| formula | method | remark | formation energy [eV atom⁻¹] |
|---|---|---|---|
| amorphous Ga29Si7Te46Se18 (at.%) | ML-r2SCAN+D3 | a learned potential made the glass | -0.27 |
| amorphous Ge22As31Te40Se7 | ML-r2SCAN+D3 | a learned potential made the glass | 0.07 |
| amorphous Al57Si43 oxynitride with 9% N | ML-r2SCAN | a learned potential made the glass | -2.82 |
| amorphous As19Te71Se10 (at.%) | ML-r2SCAN+D3 | a learned potential made the glass | 0.11 |
| amorphous (GeO2)0.964(Ta2O5)0.036 | ML-r2SCAN | a learned potential made the glass | -2.18 |
| amorphous As19Ge9Si12Se60 | ML-r2SCAN+D3 | a learned potential made the glass | -0.19 |
| amorphous Ge7Te7Se86 (at.%) | ML-r2SCAN+D3 | a learned potential made the glass | 0.04 |
| amorphous Si37Sb19Te44 (at.%) | ML-r2SCAN+D3 | a learned potential made the glass | 0.05 |
| amorphous Si0.76Al0.13Ta0.11O1.398N0.394 | ML-r2SCAN | a learned potential made the glass | -2.44 |
| amorphous As49Al5Se46 | ML-r2SCAN+D3 | a learned potential made the glass | -0.07 |
| amorphous (SiO2)0.649(Y2O3)0.223(Al2O3)0.128 | ML-r2SCAN | a learned potential made the glass | -3.26 |
| amorphous Al0.51Si0.43Ti0.06O1.472N0.182 | ML-r2SCAN | a learned potential made the glass | -2.79 |